Machine-learning estimates, not calculations

## silicon (Si), Na$_{\mathrm{i}}$–Na$_{\mathrm{i}}$ pair
ML-estimated HSE results
binding energy (positive if they attract) (between neutral defects): -0.03 eV

## anatase titanium dioxide [I4$_{1}$/amd, no. 141], diffusion of the Se$_{\mathrm{O}}$-Va$_{\mathrm{O}}$ complex, charge state 0
ML-predicted HSE results
migration barrier: 2.88 eV

## ordered crystalline IGZO [P2/m, no. 10], interstitial S (S$_{\mathrm{i}}$) diffusion, charge state -2
ML-r²SCAN results
migration barrier: 1.15 eV

## cadmium telluride (CdTe), interstitial vanadium diffusion, charge state +2
estimated r²SCAN results
migration barrier: 0.95 eV

## wurtzite AlN [P63mc], vacancy of N next to interstitial C
ML-predicted HSE results
remark: shallow levels aren't counted
transition level above valence band (0/-1): 3.31 eV

## gallium arsenide (GaAs), Te$_{\mathrm{As}}$–C$_{\mathrm{i}}$ pair
ML-HSE results
remark: shallow levels aren't counted
transition level above valence band (0/-1): 1.29 eV

## Si2N2O [Cmc21], C on O's site next to interstitial Fe
estimated HSE results
binding energy (positive if they attract) (between neutral defects): 2.76 eV

## monoclinic hafnium oxide [P2$_{1}$/c, no. 14], Nb$_{\mathrm{Hf}}$–P$_{\mathrm{Hf}}$ pair
ML-HSE results
remark: shallow levels aren't counted
transition level above valence band (+1/0): 3.95 eV

## 4H-SiC [P63mc], interstitial H next to interstitial Mn
surrogate HSE results
binding energy (positive if they attract) (Fermi level at the valence band's top): -0.38 eV

## alpha-alumina, P$_{\mathrm{O}}$–Re$_{\mathrm{Al}}$ pair
ML-HSE results
binding energy (positive if they attract) (P_O(+1) + Re_Al(+2) → P_O–Re_Al(+3)): 0.52 eV

## fluorite calcium fluoride, In$_{\mathrm{Ca}}$–K$_{\mathrm{Ca}}$ pair
ML-estimated HSE results
binding energy (positive if they attract) (between neutral defects): 7.13 eV

## β-Si3N4 [P63/m], Be on Si's site next to Zr on Si's site
ML-estimated HSE results
remark: shallow levels aren't counted
transition level above valence band (-2/-3): 5.66 eV

## CuAu-I ordered InGaAs2 [P-4m2], Be on Ga's site next to Zn on In's site, an ordered alloy
ML-HSE results
binding energy (positive if they attract) (Fermi level at the valence band's top): -0.33 eV

## bixbyite indium oxide [Ia-3, no. 206], Mg$_{\mathrm{In}}$–Fe$_{\mathrm{i}}$ pair
ML-predicted HSE results
binding energy (positive if they attract) (Mg_In(-1) + Fe_i(+1) → Mg_In–Fe_i(0)): 0.81 eV

## ordered Hf$_{0.5}$Zr$_{0.5}$O$_{2}$ [Pc, no. 7], I$_{\mathrm{O}}$–Va$_{\mathrm{Zr}}$ pair, an ordered alloy
ML-HSE results
remark: shallow levels aren't counted
transition level above valence band (+5/+3): 0.93 eV

## cassiterite (tin dioxide), Cd$_{\mathrm{Sn}}$–Nb$_{\mathrm{Sn}}$ pair
ML-predicted HSE results
binding energy (positive if they attract) (Cd_Sn(-2) + Nb_Sn(+1) → Cd_Sn–Nb_Sn(-1)): 1.4 eV